| Compound | Symmetry | Functional | Result |
|---|---|---|---|
| Na2EuAlF7 | Imma | ML-r2SCAN+SOC | linear-in-k valence-band spin-splitting parameter 0.000 eV Å |
| Dy6Bi2AsTe3 | C2/m | ML-r2SCAN+rVV10 | cohesive energy per atom with spin-orbit coupling (SOC) 4.8 eV/atom |
| NiAl (110) [Pm-3m] covered by PtSn2 (111) [Fm-3m] | - | ML-r2SCAN+rVV10 | ΔΦ (PtSn2 relative to NiAl) -0.6 eV |
| GaZr3N5 | Cmcm | ML-r2SCAN | vibrational free energy F_vib at T = 50 K 69 meV atom⁻¹ |
| Y6SbP2Sn3 | C2/m | ML-r2SCAN+rVV10 | L* 69 |
| Zr3CdIn3Si2 | P-62m | ML-r2SCAN | ε_2^inter(0.75 eV) 39 |
| Ti2TaIr2 | R-3m | ML-r2SCAN | spin polarization at the Fermi level 15 % |
| K4Ac2LaAlTe8 | Pmc21 | ML-r2SCAN+rVV10 | energy separation between the two highest valence bands 0.00 eV |
| sodium lanthanum tungstate | P-1 | ML-r2SCAN | CB1–CB2 separation 0.1 eV |
| RbSmO2 (10-14) [R-3m] covered by CaPtO3 (110) [Cmcm] | - | ML-r2SCAN+rVV10 | interface dipole Δ 2.2 eV |
| InSn2H5 | I4/mcm | ML-HSE06 | refractive index anisotropy (Δn) 0.20 |
| Na2CuPS4 | I-4 | ML-r2SCAN shifted to the HSE06 gap | Δn (long-wavelength limit) 0.10 |